Surrogate-model predictions

| Crystal | Case | Theory | Binding energy (positive if they attract) (between neutral defects) [eV] |
|---|---|---|---|
| β-Ga2O3 | Y–Ca defect pair (Y_Ga–Ca_Ga) | surrogate HSE06 | 0.09 |